Estimated by a model fitted to DFT

Compound & Method & Work of separation W$_{sep}$ [J m-2] \\
\hline
L12 NbRh$_{3}$(100)/WC-type ZrTe(11$\bar{2}$0) & ML-estimated r2SCAN+rVV10 & 3.1 \\